crystal  space group  system  functional  result
Hf$_{4}$Re$_{2}$NiPdRh$_{2}$  P4/mmm  (1 0 2) surface plane  ML-DFT (r2SCAN)  γ$_{surf}$ 2.3 J/m2
TlOCl  Pmmn  -  ML-r2SCAN+U+rVV10  hole mass 1.8 m0